Surrogate-model predictions

According to ML-predicted r2SCAN+rVV10, Cmmm Ta5B6(010) on Fm-3m Co2FeSi(110) has an ideal work of separation of 5.6 J/m2. According to ML-predicted r2SCAN+rVV10, Pnma PdSi(011) on Fm-3m HoS(100) has an ideal work of separation of 1.6 J/m2. According to ML-predicted r2SCAN+rVV10, Pbcn W2C(010) on P63/mmc PtSn(10-10) has an ideal work of separation of 2.6 J/m2. According to ML-predicted r2SCAN+rVV10, I4/mcm Nb5Si3(100) on Pnma HfSi(210) has an ideal work of separation of 3.8 J/m2. At the ML-predicted r2SCAN+rVV10 level, TiSi₂(021) [Cmcm]/cubic Au(110) shows an ideal work of separation of 2.6 J/m2. At the ML-predicted r2SCAN+rVV10 level, C2/m BaBiO3(10-1) on Fm-3m MgO(100) shows an ideal work of separation of 0.9 J/m2. According to ML-predicted r2SCAN+rVV10, I41/a ZrGeO4(001) on Fm-3m ScN(100) has an ideal work of separation of 1.4 J/m2. According to ML-predicted r2SCAN+rVV10, hexagonal Os(0001)/orthorhombic MgSiN₂(100) (remark: this method failed a lab check: work of separation) has an ideal work of separation of 2.5 J/m2. At the ML-predicted r2SCAN+rVV10 level, hexagonal WC(101̄0)/cubic AgBr(110) (remark: this method failed a lab check: work of separation) shows an ideal work of separation of 1 J/m2. According to ML-predicted r2SCAN+rVV10, rhombohedral NdAlO₃(011̄2)/orthorhombic Bi₂TeO₆(010) has an ideal work of separation of 2.1 J/m2. At the ML-predicted r2SCAN+rVV10 level, monoclinic Pt₅Se₄(001)/tetragonal CdZnTe₂(100) [zincblende (110)] (remark: this method failed a lab check: work of separation) shows an ideal work of separation of 0.8 J/m2. At the ML-predicted r2SCAN+rVV10 level, orthorhombic ScGe(111)/tetragonal TaP(001) shows an ideal work of separation of 3.6 J/m2.